compound & space group & case & functional & remark & (+/0) defect level above the top of the valence band [eV] \\
\hline
PdSeO3 & P21/m & interstitial H & ML-HSE06 & further charges may be stable & 1.31 \\
Ca2NH & Pnma & H on N's site & ML-DD-RSH-CAM & further charges may be stable & 2.66 \\
Sn$_{4}$Ni$_{8}$Hf$_{7}$Sb$_{4}$ & I-4m2 & nickel self-interstitial & ML-r²SCAN with HSE06 band edges & further charges may be stable & 0.37 \\
AgRbSe$_{4}$ & P2$_{1}$2$_{1}$2$_{1}$ & substitutional fluorine on the selenium site & ML-HSE06 & further charges may be stable & 0.50 \\